Neural-network predictions for possibly hypothetical materials

According to ML-DFT-r2SCAN, monoclinic MgAg$_{2}$Ni$_{8}$ (space group C2/m, #12) has an Im ε$_{inter}$ at ħω = 0.5 eV of 96.

According to ML-DFT-r2SCAN, orthorhombic MgAuAl$_{2}$ (space group Cmcm, #63) has an Im ε$_{inter}$ at ħω = 0.5 eV of 39.5.

According to ML-DFT-r2SCAN, tetragonal Sr$_{2}$RuIrSi$_{2}$ (space group P-4m2, #115) has an Im ε$_{inter}$ at ħω = 0.5 eV of 8.4.

According to ML-DFT-r2SCAN, orthorhombic MgCrTiS$_{4}$ (space group Pmma, #51) has an Im ε$_{inter}$ at ħω = 0.5 eV of 6.7.

According to ML-DFT-r2SCAN, cubic ZrRh$_{7}$ (space group Fm-3m, #225) has an Im ε$_{inter}$ at ħω = 0.5 eV of 131.

According to ML-DFT-r2SCAN, tetragonal Co$_{2}$LiSi (space group P4/mmm, #123) has an Im ε$_{inter}$ at ħω = 0.5 eV of 26.1.

At the ML-r2SCAN+rVV10 level, Ta5V5S4 (space group P-6m2) shows an Im ε$_{inter}$ at ħω = 0.5 eV of 78.

At the ML-DFT-r2SCAN level, Sc2ZrZn9 (space group R-3m) shows an Im ε$_{inter}$ at ħω = 0.5 eV of 83.

At the ML-r2SCAN+rVV10 level, SrY3Pt (space group I4mm) shows an Im ε$_{inter}$ at ħω = 0.5 eV of 51.

According to ML-DFT-r2SCAN, monoclinic ZnCd$_{4}$O$_{5}$ (space group C2/m, #12) has an Im ε$_{inter}$ at ħω = 0.5 eV of 0.334.

At the ML-DFT-r2SCAN level, monoclinic Ag$_{2}$GeSn (space group P2$_{1}$/m, #11) shows an Im ε$_{inter}$ at ħω = 0.5 eV of 84.

According to ML-DFT-r2SCAN, hexagonal Mn$_{2}$Al$_{15}$Fe$_{4}$Cu$_{3}$Si$_{9}$ (space group P-6m2, #187) has an Im ε$_{inter}$ at ħω = 0.5 eV of 27.1.

At the ML-DFT-r2SCAN level, monoclinic LaZn$_{4}$Sn (space group C2/m, #12) shows an Im ε$_{inter}$ at ħω = 0.5 eV of 62.

According to ML-DFT-r2SCAN, Th4CoTe4Pd7Ru2 (space group Cmc21) has an Im ε$_{inter}$ at ħω = 0.5 eV of 31.1.

At the ML-DFT-r2SCAN level, orthorhombic V$_{2}$Fe$_{6}$Co$_{8}$CuAu$_{4}$ (space group P2$_{1}$2$_{1}$2$_{1}$, #19) shows an Im ε$_{inter}$ at ħω = 0.5 eV of 77.

According to ML-DFT-r2SCAN, hexagonal Ba$_{2}$Pd$_{6}$P$_{3}$ (space group P-62m, #189) has an Im ε$_{inter}$ at ħω = 0.5 eV of 32.7.

According to ML-DFT-r2SCAN, hexagonal TmTaFeCoHg$_{3}$ (space group P-6m2, #187) has an Im ε$_{inter}$ at ħω = 0.5 eV of 61.

At the ML-DFT-r2SCAN level, monoclinic Ti$_{8}$BiSb$_{2}$ (space group C2/m, #12) shows an Im ε$_{inter}$ at ħω = 0.5 eV of 54.

At the ML-r2SCAN+rVV10 level, orthorhombic Ca$_{3}$Bi$_{2}$Sb (space group Immm, #71) shows an Im ε$_{inter}$ at ħω = 0.5 eV of 10.9.

According to ML-DFT-r2SCAN, orthorhombic Mn$_{2}$Zn$_{2}$Pd$_{3}$Pb (space group Cmmm, #65) has an Im ε$_{inter}$ at ħω = 0.5 eV of 73.

According to ML-DFT-r2SCAN, triclinic Ca$_{2}$Ag$_{12}$Ga$_{5}$ (space group P-1, #2) has an Im ε$_{inter}$ at ħω = 0.5 eV of 127.

At the ML-DFT-r2SCAN level, orthorhombic LaCuZn$_{2}$ (space group Cmcm, #63) shows an Im ε$_{inter}$ at ħω = 0.5 eV of 68.

At the ML-DFT-r2SCAN level, cubic Ac$_{3}$BaC (space group Pm-3m, #221) shows an Im ε$_{inter}$ at ħω = 0.5 eV of 39.9.

At the ML-DFT-r2SCAN level, rhombohedral Ga$_{5}$Ge$_{2}$Bi (space group R-3m, #166) shows an Im ε$_{inter}$ at ħω = 0.5 eV of 61.

At the ML-DFT-r2SCAN level, cubic NiPtAuIn (space group F-43m, #216) shows an Im ε$_{inter}$ at ħω = 0.5 eV of 36.9.

According to ML-DFT-r2SCAN, orthorhombic La$_{2}$ZnGa$_{3}$ (space group Fmmm, #69) has an Im ε$_{inter}$ at ħω = 0.5 eV of 30.7.

According to ML-DFT-r2SCAN, cubic SbIr$_{6}$Si$_{4}$ (space group P-43m, #215) has an Im ε$_{inter}$ at ħω = 0.5 eV of 38.0.

At the ML-DFT-r2SCAN level, trigonal Sc$_{2}$Ag$_{2}$TeRu (space group P3m1, #156) shows an Im ε$_{inter}$ at ħω = 0.5 eV of 22.8.

According to ML-r2SCAN+rVV10, monoclinic Bi$_{3}$SbSe$_{2}$ (space group C2/c, #15) has an Im ε$_{inter}$ at ħω = 0.5 eV of 103.

According to ML-DFT-r2SCAN, tetragonal V$_{2}$S (space group I4/mcm, #140) has an Im ε$_{inter}$ at ħω = 0.5 eV of 71.

At the ML-DFT-r2SCAN level, tetragonal Sc$_{2}$Ni$_{2}$In (space group P4/mbm, #127) shows an Im ε$_{inter}$ at ħω = 0.5 eV of 76.

At the ML-DFT-r2SCAN level, monoclinic Zr$_{4}$Zn$_{5}$Si (space group C2/m, #12) shows an Im ε$_{inter}$ at ħω = 0.5 eV of 63.